This document contains no calculations or measurements, only machine-learned estimates of what each named method would give. Some random noise has been added.

The table lists the ML-estimated r2SCAN segregation energy (best interface site versus semiconductor bulk, negative values favour pile-up) for one B atom in place of a host Si atom at the buried interface of ScAl3 (Cu3Au type)-covered Si(110) (remark: an idealized interface) as -0.9 eV.
Within the ML-estimated r2SCAN+rVV10 approximation, the work of adhesion (energy per area to part the interface into relaxed surfaces, leaving the impurity where the energy is lower) for Sn(100) on spinel-type ZnAl2O4(001) with H at an areal density of 2.3 nm^-2 trapped beneath the film (remark: this method failed a lab check: a work of adhesion's change between two substrates) takes the value about 0.5 J/m².
As for vanadium at a site normally held by Al with the Ni_i defect as its nearest neighbour in LaAlO3 (R-3c), the binding energy (neutral pair relative to its separate neutral parts, positive if bound) with ML-estimated HSE06 comes out at 0.71 eV.
The ML-estimated HSE06 value of the defect-defect binding energy for the nearest-neighbour pair of a single Ni interstitial and interstitial Zr in Ge (remark: all defects neutral) is about 1.2 eV.
The interfacial segregation energy for substitutional Sn on the Ge site in the interfacial region of CaGe (CrB type)/Ge(110) (remark: an idealized interface), according to ML-estimated r2SCAN, is -0.1 eV.
The ML-estimated HSE06 data give the pair binding energy (energy of the isolated neutral defects minus that of the neutral pair) for a vacancy and the Ta_i defect in adjacent positions in the Ge lattice as about 2.7 eV.
Within the ML-estimated r2SCAN+rVV10 approximation, the relaxed interfacial work of separation for Re(0001)/ζ-Fe2N-type Mo2C(111) with 0.87 ML of Cl between film and substrate (remark: this method has passed no lab check, and failed one on pairs that react) takes the value 2.45 J/m2.
The ML-estimated r2SCAN functional places the interface segregation energy (referenced to the dopant inside the semiconductor, negative if the best interface site attracts it) for Ga on a host lattice site at the interface between ZrC and Ge(110) (remark: an idealized interface) at about -0.7 eV.
Modelling interstitial Li placed at the Pt7Cu (relaxed from COD 9017665)-on-Si(110) interface (remark: an idealized interface) with ML-estimated r2SCAN, one finds that the segregation energy per atom (most stable interface position minus a position inside the semiconductor) is -0.9 eV.
